Properties predicted by machine learning (not calculations):

According to ML-r²SCAN, AgCdAlF6 in P-31c, no. 163 has a valence-band hole effective mass of 8 m_0.
According to ML-r2SCAN+U, NiMnGe2O6 in R-3, no. 148 has a ΔEf of -1.8 eV per atom.
At the ML-r²SCAN level, silver niobate in P21/c, no. 14 shows a high-frequency dielectric constant ε∞ of 5.9.
According to ML-r²SCAN, an isolated Pt solute atom in molybdenum has an enthalpy of solution from the pure element of 0.3 eV.
At the ML-r²SCAN level, a pair of Ca_La and La_Ca antisite defects in CaLa2F8 in C2/m, no. 12 (charge: 0) shows a formation energy of a close antisite pair of 0.7 eV.
According to ML-r2SCAN+rVV10, NaInS2 in R-3m, no. 166 (temp. 300 K) has a lattice thermal conductivity κ_pure of isotopically pure material of 3 W m-1 K-1.
According to ML-r²SCAN, K4CaScAg7 in C2/m, no. 12 has a K0 of 22 GPa.
At the ML-PBEsol+U level, GaCrVO6 in P42nm, no. 102 shows a low-frequency dielectric constant of 96.